Surrogate-model predictions

alpha-quartz O2Si (P3221), pair made of substitutional sulfur on the oxygen site and substitutional scandium on the silicon site (SO–ScSi) by estimated DFT-HSE06 (remark: shallow levels aren't counted) -> (+2/+1) CTL above the VBM 1.4 eV
m-HfO2, pair made of substitutional rhenium on the hafnium site and substitutional sulfur on the oxygen site (ReHf–SO) by ML-predicted DFT-HSE06 (remark: shallow levels aren't counted) -> (+7/+5) CTL above the VBM 0.92 eV
Si-I, pair made of chromium at an interstitial site and fluorine at an interstitial site (Cr_i–F_i) by estimated DFT-HSE06 (remark: shallow levels aren't counted) -> (+2/0) CTL above the VBM 0.24 eV
baddeleyite (O2Zr), pair made of substitutional tungsten on the zirconium site and potassium at an interstitial site (W_Zr–K_i) by estimated DFT-HSE06 (remark: shallow levels aren't counted) -> (0/-1) CTL above the VBM 4.98 eV